Machine-learning estimates, not calculations

Calculations on a film of Pt₂Si₃ (0001) on TaSi₂ (10-10) with ML-estimated r²SCAN+rVV10 yield a work of separation of 3.17 J/m2.